A fitted model's guesses for real and hypothetical materials (not calculations)

[ML-r2SCAN+rVV10] amorphous Si–Ba–O–N (36.3 at.% Si, 5.4 at.% Ba, 18.6 at.% O and 39.6 at.% N) (remark: a learned potential made the glass): material density = 3.3 g/cm3
[ML-r2SCAN+rVV10] amorphous Ti–In–O (19.2 at.% Ti, 17 at.% In and 63.8 at.% O) (remark: a learned potential made the glass): material density = 5.4 g/cm3
[ML-r2SCAN+rVV10] amorphous In–Sn–Al–O (27 at.% In, 7.3 at.% Sn, 4.2 at.% Al and 61.5 at.% O) (remark: a learned potential made the glass): material density = 6.5 g/cm3
[ML-r2SCAN meta-GGA] amorphous Zr71Al18B11 (remark: a learned potential made the glass): material density = 5.8 g/cm3
[ML-r2SCAN+rVV10] amorphous Ta–Al–Si–O (14.1 at.% Ta, 10.1 at.% Al, 8.5 at.% Si and 67.3 at.% O) (remark: a learned potential made the glass): material density = 5.0 g/cm3
[ML-r2SCAN+rVV10] amorphous Si25Te51Se24 (remark: a learned potential made the glass): material density = 4.3 g/cm3
[ML-r2SCAN+rVV10] amorphous Sb39Ge27Te22Se12 (remark: a learned potential made the glass): material density = 5.7 g/cm3
[ML-r2SCAN+rVV10] amorphous Hf–Si–O–N (24.9 at.% Hf, 9.7 at.% Si, 58.3 at.% O and 7.2 at.% N) (remark: a learned potential made the glass): material density = 7.6 g/cm3
[ML-r2SCAN+rVV10] amorphous Zn37As33Hf21In9 oxide (remark: a learned potential made the glass): material density = 6.1 g/cm3
[ML-r2SCAN+rVV10] amorphous Al–Hf–Ge–O–N (18 at.% Al, 13.9 at.% Hf, 5.6 at.% Ge, 55.6 at.% O and 6.9 at.% N) (remark: a learned potential made the glass): material density = 6.2 g/cm3
[ML-r2SCAN+rVV10] amorphous PTe (atomic ratio P:Te = 59:41) (remark: a learned potential made the glass): material density = 4.3 g/cm3
[ML-r2SCAN+rVV10] amorphous Hf–Al–La–O (19.2 at.% Hf, 15.2 at.% Al, 1.8 at.% La and 63.8 at.% O) (remark: a learned potential made the glass): material density = 7.1 g/cm3
[ML-r2SCAN meta-GGA] amorphous CaZnCo (atomic ratio Ca:Zn:Co = 67:24:9) (remark: a learned potential made the glass): material density = 2.4 g/cm3
[ML-r2SCAN+rVV10] amorphous Ge6Sb7Se87 (remark: a learned potential made the glass): material density = 4.4 g/cm3
[ML-r2SCAN meta-GGA] amorphous WTiZr (atomic ratio W:Ti:Zr = 55:37:8) (remark: a learned potential made the glass): material density = 12.4 g/cm3
[ML-r2SCAN+rVV10] amorphous Sn36In34Al30 oxide (remark: a learned potential made the glass): material density = 5.9 g/cm3